{"compound": "a-Sn37Te33S18Ge12", "method": "ML-r2SCAN+rVV10", "remark": "a learned potential made the glass", "formation energy [eV/atom]": -0.1}
{"compound": "amorphous Al62Ni23Mg10Y5 oxynitride with 46% N", "method": "ML-r2SCAN+rVV10", "remark": "a learned potential made the glass", "formation energy [eV/atom]": -2.1}
{"compound": "amorphous Bi38Se30Te32", "method": "ML-r2SCAN+rVV10", "remark": "a learned potential made the glass", "formation energy [eV/atom]": -0.2}
{"compound": "a-Al2O3-SiO2-Ta2O5 (37.4 mol% SiO2 and 18.7 mol% Ta2O5, balance Al2O3)", "method": "ML-r2SCAN+rVV10", "remark": "a learned potential made the glass", "formation energy [eV/atom]": -3.1}
{"compound": "a-Nb46S39Te15", "method": "ML-r2SCAN+rVV10", "remark": "a learned potential made the glass", "formation energy [eV/atom]": -0.7}
{"compound": "a-ZnO-SnO2-Ga2O3 (29.5 mol% SnO2 and 9.3 mol% Ga2O3, balance ZnO)", "method": "ML-r2SCAN+rVV10", "remark": "a learned potential made the glass", "formation energy [eV/atom]": -1.7}
{"compound": "a-Se46Ge28Si26", "method": "ML-r2SCAN+rVV10", "remark": "a learned potential made the glass", "formation energy [eV/atom]": -0.2}
{"compound": "a-Nb2O5-GeO2-ZrO2 (32.9 mol% GeO2 and 30.1 mol% ZrO2, balance Nb2O5)", "method": "ML-r2SCAN+rVV10", "remark": "a learned potential made the glass", "formation energy [eV/atom]": -2.8}
{"compound": "a-Si0.89Hf0.11O2", "method": "ML-r2SCAN+rVV10", "remark": "a learned potential made the glass", "formation energy [eV/atom]": -3.0}
{"compound": "amorphous Si40Y39La15Zr6 oxide", "method": "ML-r2SCAN+rVV10", "remark": "a learned potential made the glass", "formation energy [eV/atom]": -3.5}
{"compound": "amorphous Ni0.5Zr0.25Zn0.25 alloy", "method": "ML-r²SCAN", "remark": "a learned potential made the glass", "formation energy [eV/atom]": -0.3}
{"compound": "amorphous Si69Mg31 oxynitride with 33% N", "method": "ML-r2SCAN+rVV10", "remark": "a learned potential made the glass", "formation energy [eV/atom]": -2.3}
{"compound": "a-Si0.35N0.4H0.25 (2.675 g/cm3)", "method": "ML-r2SCAN+rVV10", "remark": "a learned potential made the glass", "formation energy [eV/atom]": -0.7}
{"compound": "amorphous Si47Y36P17 oxide", "method": "ML-r2SCAN+rVV10", "remark": "a learned potential made the glass", "formation energy [eV/atom]": -3.2}
{"compound": "a-SnO2-B2O3-WO3 (20 mol% WO3 and 11.1 mol% B2O3, balance SnO2)", "method": "ML-r2SCAN+rVV10", "remark": "a learned potential made the glass", "formation energy [eV/atom]": -1.9}
{"compound": "a-SiO2-B2O3-TiO2 (36.9 mol% TiO2 and 19 mol% B2O3, balance SiO2)", "method": "ML-r2SCAN+rVV10", "remark": "a learned potential made the glass", "formation energy [eV/atom]": -2.9}
{"compound": "amorphous Zr78W22 oxynitride with 24% N", "method": "ML-r2SCAN+rVV10", "remark": "a learned potential made the glass", "formation energy [eV/atom]": -2.8}
{"compound": "a-As42Te24Ge18Sn16", "method": "ML-r2SCAN+rVV10", "remark": "a learned potential made the glass", "formation energy [eV/atom]": 0.0}
{"compound": "a-S67As33", "method": "ML-r2SCAN+rVV10", "remark": "a learned potential made the glass", "formation energy [eV/atom]": 0.0}
{"compound": "a-TiO2-ZrO2 (30 mol% ZrO2, balance TiO2)", "method": "ML-r2SCAN+rVV10", "remark": "a learned potential made the glass", "formation energy [eV/atom]": -3.4}
{"compound": "amorphous Ti52Fe25Zr23 alloy", "method": "ML-r²SCAN", "remark": "a learned potential made the glass", "formation energy [eV/atom]": 0.1}
{"compound": "a-N44Ge30Si26 (2.742 g/cm3)", "method": "ML-r2SCAN+rVV10", "remark": "a learned potential made the glass", "formation energy [eV/atom]": -0.5}
{"compound": "amorphous Mg64Si17Ba16Mo3 oxide", "method": "ML-r2SCAN+rVV10", "remark": "a learned potential made the glass", "formation energy [eV/atom]": -3.0}
{"compound": "amorphous Co76Ge13Hf11 alloy", "method": "ML-r²SCAN", "remark": "a learned potential made the glass", "formation energy [eV/atom]": 0.0}